Surrogate-model predictions

crystalline InGaZnO4, with Ga and Zn ordered in rows, P on In's site next to Si on Ga's site; ML-predicted HSE06; binding energy of the +1 complex: 0.19 eV
zinc-blende GaAs, Li_Ga-Si_Ga complex; ML-HSE06; defect-pair binding energy for Li_Ga(-2) + Si_Ga(+1) → Li_Ga–Si_Ga(-1): 0.63 eV
wurtzite AlN, Si on N's site next to interstitial Na; ML-estimated HSE06; binding energy at E_F = mid-gap: 0.98 eV
zircon, ZrSiO4, single Nb atom replacing Si directly beside the C-on-O substitution; ML-HSE06; complex binding energy with E_F at the valence band's top: -1.26 eV